Zr3ZnPt2 in P4mm
functional: ML-DFT-r2SCAN
imaginary part of the dielectric constant due to interband transitions at 0.75 eV: 46.4

SrMg2Ta3Mn2In6 in No. 2
functional: ML-DFT-r2SCAN
imaginary part of the dielectric constant due to interband transitions at 0.75 eV: 42.2

Rh6Zn5Ge in No. 65
functional: ML-DFT-r2SCAN
imaginary part of the dielectric constant due to interband transitions at 0.75 eV: 18.8

Ba2Pt3AgNi4 in P-4m2
functional: ML-DFT-r2SCAN
imaginary part of the dielectric constant due to interband transitions at 0.75 eV: 39.3